Estimates, from a fitted model

compound | ML-estimated C13 [GPa]
NdTiP: 60
Zn3S2Se: 45.8
TaCO3: 62
TiSnSe4: 14.8
Ho0.83Nb0.17: 31.7
Sr4Ir0.97Ru0.03O6: 66
Ti3Si: 73
Rb3YGe2O7: 40.4
Ba3Ni2: 10.6
RbBr3: 6.1
RbMg3Pb: 14.7
Sr0.05Ca0.95BrF: 27.3
H4SiN2O: 16.7
Mg0.99Ni0.01O2H2: 8.9
NbC2: 128
Eu2NiO4: 83
Fe0.96Mn0.04O2H2: 30.8
Cd5Sb3O12F: 98
YCr2Si2: 61
MnCl4: 7.3